{"formula": "Re3Os on amorphous HfO2", "xc": "ML-r2SCAN", "remark": "a learned potential made the glass; this method failed a lab check", "effective work function [eV]": 4.20}